Machine-learning estimates for real and hypothetical materials:

compound  space group  method  vibrational free energy at 100 K [meV per atom]
Mg4Al6O12Te  I-43m  ML-r2SCAN  81
CsSnP (cesium tin phosphide)  P63mc  ML-r2SCAN+rVV10  16
Au2 La1 O16 Se4  C2/m  ML-r2SCAN  69
Ba2 Cd1 O6 Y2  P-1  ML-r2SCAN  43